Formula, Space group, Theory, R(633 nm) [%]
rhombohedral Sc4IrInGe2, R-3m, ML-DFT-r2SCAN, 49